Formula  Symmetry  Method  Energy of cohesion [eV atom⁻¹]
BiUTi2O8  I-4m2  ML-r²SCAN  6.24
Ni2Pt4Zn  I41md  ML-r²SCAN  5.05
Ti$_{7}$TaC$_{8}$  Fm-3m  ML-r2SCAN+rVV10  7.55
Ca$_{2}$PaN$_{3}$  C2/c  ML-r²SCAN  5.81
GeH$_{2}$Cl$_{2}$  C2/m  ML-r2SCAN+rVV10  2.88
K$_{4}$LiNb$_{6}$NiO$_{19}$  P2$_{1}$  ML-r2SCAN+rVV10  6.08
ordered Ga$_{0.5}$In$_{0.5}$Si  P6$_{3}$/mmc  ML-r²SCAN  3.41
ZrTiInN  P-3m1  ML-r²SCAN  5.57
Y$_{2}$Sm$_{3}$Si$_{4}$  P2$_{1}$/c  ML-r²SCAN  5.22
Ti$_{3}$Rh$_{4}$Sn  Pmma  ML-r²SCAN  5.65
Ba$_{4}$Ca$_{4}$LaGd  P2$_{1}$/m  ML-r²SCAN  2.35
Ta$_{2}$Pd$_{9}$Cu  P4/mmm  ML-r²SCAN  5.11
Ge5Si2  P-42c  ML-r²SCAN  4.05
Co$_{15}$AgSn$_{2}$Pd$_{15}$  P6$_{3}$/mcm  ML-r²SCAN  4.35
Mg$_{2}$LaFeO$_{5}$  P2$_{1}$  ML-r²SCAN  5.70
Y7Zn7GeRh7W2  P-62m  ML-r²SCAN  4.62
Ba$_{2}$La$_{3}$Co$_{4}$  P2$_{1}$/c  ML-r²SCAN  3.75
K2PdH6  C2  ML-r2SCAN+rVV10  2.53
La$_{6}$RhP$_{2}$Te$_{3}$  C2/m  ML-r²SCAN  5.28
IrPd6Pt5  Immm  ML-r²SCAN  5.01
Zn$_{3}$PbO$_{5}$  Pmma  ML-r2SCAN+rVV10  3.89
KSi$_{5}$N$_{3}$O$_{6}$  Pbcm  ML-r²SCAN  6.07
Al2VS4  C2/m  ML-r²SCAN  4.63
W$_{17}$Th$_{3}$S$_{38}$  Imm2  ML-r2SCAN+rVV10  5.92
BiAlTeO6  P-6c2  ML-r²SCAN  4.61
Fe$_{4}$Zn$_{11}$Al$_{5}$  R-3m  ML-r²SCAN  2.71
SiNiB$_{2}$S$_{2}$O$_{11}$  C2/m  ML-r²SCAN  5.36
Be$_{3}$Al$_{6}$GeC$_{2}$N$_{12}$  Pc  ML-r²SCAN  5.68
CaCu  R-3m  ML-r2SCAN+rVV10  3.28
K$_{2}$ZrSi$_{3}$O$_{9}$  Fmm2  ML-r2SCAN+rVV10  6.25
Ba$_{2}$Ca$_{3}$Ni$_{4}$  Immm  ML-r²SCAN  3.18
Sc2Pb  P-62m  ML-r²SCAN  4.07